These calculated values have been blurred a little, so none is exact

hexagonal GeO2, H-vacancy pair (H_i–V_Ge)
functional: approximate HSE06
remark: v_Ge–H_i can rearrange into a lower defect
transition level above valence band (0/-1): 2.82 eV

HfZrO4 (Pc), W on Hf's site next to Y on Zr's site, an ordered alloy
functional: approximate HSE06
transition level above valence band (-1/-2): 5.44 eV

alpha-Al2O3 (R-3c, rhombohedral), Ti-Si pair (Ti_Al–Si_Al)
functional: approximate HSE06
transition level above valence band (-3/-4): 8.15 eV

ferroelectric orthorhombic HfO2, W dopant on a Hf site (W_Hf)
functional: approximate HSE06
transition level above valence band (-1/-3): 4.94 eV